Estimated by a model fitted to DFT

{"compound": "monoclinic ordered Hf₀.₅Zr₀.₅O₂", "space_group": "Pc", "system": "fluorine on the oxygen site paired with antimony on the zirconium site, ordered alloy", "method": "ML-DFT-HSE06", "remark": "shallow levels aren't counted", "(2−/3−) CTL above the VBM [eV]": 5.21}
{"compound": "ferroelectric orthorhombic HfO₂", "system": "iodine on the oxygen site paired with a nickel interstitial", "method": "surrogate DFT-HSE06", "remark": "shallow levels aren't counted", "(2+/1+) CTL above the VBM [eV]": 2.99}
{"compound": "alpha-Al₂O₃", "system": "chromium interstitial paired with a chromium interstitial", "method": "ML-DFT-HSE06", "remark": "shallow levels aren't counted", "(6+/4+) CTL above the VBM [eV]": 0.96}
{"compound": "quartz (SiO₂)", "space_group": "P3₂21", "system": "fluorine interstitial paired with a sodium interstitial", "method": "estimated DFT-HSE06", "remark": "shallow levels aren't counted", "(1+/0) CTL above the VBM [eV]": 0.89}